La3GeS2 in P-3m1 by ML-r2SCAN+rVV10 → α_s (opaque sample) 61.5 %
Sr₂CeHfAs₄ in P2/m by ML-r2SCAN+rVV10 → α_s (opaque sample) 61.7 %
CaNiIn3 in Pnma by ML-r²SCAN → α_s (opaque sample) 37.4 %
Ti₂S₃ in C2/m by ML-r²SCAN → α_s (opaque sample) 57.7 %
Ca₄PdPt₃ in P4/mmm by ML-r²SCAN → α_s (opaque sample) 30.2 %
Pt₄Au₃ in Immm by ML-r²SCAN → α_s (opaque sample) 26.5 %
Ru₄PdGa₅ in P4/mmm by ML-r²SCAN → α_s (opaque sample) 40.8 %
AlAu5Sn6 in C2/m by ML-r²SCAN → α_s (opaque sample) 22.1 %
CaCuZnGa₂ in I4̄m2 by ML-r²SCAN → α_s (opaque sample) 32.4 %
ScAlAg2 in P4/mmm by ML-r²SCAN → α_s (opaque sample) 41.1 %
Y₂RuZn in Fm3̄m by ML-r²SCAN → α_s (opaque sample) 42.4 %
Y₃MgAg₄ in P4/mmm by ML-r²SCAN → α_s (opaque sample) 34.8 %
Cs₂Nb₃AgGe₃ in R3m by ML-r²SCAN → α_s (opaque sample) 55.7 %
Hf₂Ta₅Ag₅Ru₁₂ in Immm by ML-r²SCAN → α_s (opaque sample) 42.5 %
ordered Zr₁.₅Ti₀.₅BeB₃ in P6/mmm by ML-r²SCAN → α_s (opaque sample) 49.4 %
CaGa₄Ge₂Pt₃ in P4/mmm by ML-r²SCAN → α_s (opaque sample) 34.7 %